Machine-learning estimates, not calculations

## GaN (gallium(III) nitride), Hf-Fe pair (Hf_Ga–Fe_Ga)
surrogate HSE06 results
remark: shallow levels aren't counted
(+/0) charge transition level below the CBM: 1.06 eV

## zinc-blende ZnS, Cu_i diffusion, charge state 0
ML-r²SCAN results
migration barrier: 0.42 eV

## antiferrodistortive strontium titanium oxide, C-Be pair (C_i–Be_Sr)
ML-HSE06 results
binding energy ((Be_Sr–C_i)[−] formed from Be_Sr[0] + C_i[−], > 0 is attractive): 1.48 eV

## α-aluminium oxide (space group #167), Mn-vacancy pair (Mn_i–Va_Al)
estimated HSE06 results
binding energy ((Va_Al–Mn_i)[2+] formed from Va_Al[−] + Mn_i[3+], > 0 is attractive): 4.63 eV

## zinc-blende GaAs (space group F-43m), Br on As's site next to interstitial N
ML-HSE06 results
binding energy (p-type limit, EF = Ev, > 0 is attractive): 0.27 eV

## monoclinic zirconium oxide (space group #14), O-La pair (O_i–La_Zr)
ML-HSE06 results
remark: shallow levels aren't counted
(+/−) charge transition level above the VBM: 1.29 eV

## ZnSe (zinc(II) selenide), P–vacancy pair moving on the Zn sublattice, charge state +1
ML-predicted r²SCAN results
migration barrier: 2.26 eV

## zinc-blende boron monoarsenide, Zr–vacancy pair moving on the B sublattice, charge state -4
surrogate r²SCAN results
migration barrier: 3.75 eV

## 4H-SiC (space group P63mc), Te on Si's site next to Y on Si's site
estimated HSE06 results
remark: shallow levels aren't counted
(0/−) charge transition level above the VBM: 2.65 eV

## sinoite (disilicon dinitride oxide), Li-Ti pair (Li_i–Ti_Si)
ML-estimated HSE06 results
remark: shallow levels aren't counted
(0/−) charge transition level above the VBM: 5.01 eV

## rutile germanium oxide, C-Be pair (C_i–Be_i)
surrogate HSE06 results
binding energy (n-type limit, EF = Ec, > 0 is attractive): 1.99 eV

## C (space group Fd-3m), Li on C's site next to interstitial Co
ML-predicted HSE06 results
remark: shallow levels aren't counted
(0/−) charge transition level above the VBM: 2.32 eV

## 2H-MoS2 (space group P63/mmc), Hf on Mo's site next to Se on S's site
estimated HSE06 results
binding energy ((Hf_Mo–Se_S)[2−] formed from Hf_Mo[2−] + Se_S[0], > 0 is attractive): -0.01 eV

## Ga2O3 (space group C2/m), Te migration by the interstitial mechanism, β-phase, charge +2
surrogate r²SCAN results
migration barrier: 0.74 eV

## GaP (gallium(III) phosphide), Zr-Ti pair (Zr_Ga–Ti_Ga)
ML-estimated HSE06 results
binding energy (neutral pair from neutral constituents, > 0 is attractive): 0.53 eV

## CdTe (cadmium(II) telluride), Sn_i diffusion, charge state 0
surrogate r²SCAN results
migration barrier: 0.65 eV

## fluorite-type cobalt disilicide, Ru–vacancy pair moving on the Si sublattice
ML-predicted r²SCAN results
migration barrier: 2.23 eV

## bixbyite In2O3 (space group Ia-3), Mn on In's site next to Zn on In's site
surrogate HSE06 results
binding energy (n-type limit, EF = Ec, > 0 is attractive): 0.11 eV

## wurtzite AlN (space group P63mc), O on N's site next to interstitial O
estimated HSE06 results
remark: shallow levels aren't counted
(+/−) charge transition level above the VBM: 2.04 eV

## wurtzite beryllia (space group #186), Y-F pair (Y_Be–F_O)
estimated HSE06 results
remark: shallow levels aren't counted
(2+/0) charge transition level above the VBM: 6.03 eV

## Ge (germanium), Te-Bi pair (Te_Ge–Bi_Ge)
ML-predicted HSE06 results
binding energy ((Bi_Ge–Te_Ge)[3+] formed from Bi_Ge[+] + Te_Ge[2+], > 0 is attractive): -0.69 eV

## baddeleyite-type hafnium dioxide, O-Al pair (O_i–Al_Hf)
surrogate HSE06 results
binding energy (neutral pair from neutral constituents, > 0 is attractive): 1.27 eV

## Si (elemental silicon), complex of an interstitial Cl atom and vanadium at a substitutional site
ML-HSE06 results
binding energy (neutral pair from neutral constituents, > 0 is attractive): 1.52 eV

## A-type lanthanum(III) oxide, vacancy-In pair (Va_O–In_La)
ML-predicted HSE06 results
remark: shallow levels aren't counted
(2+/0) charge transition level above the VBM: 3.78 eV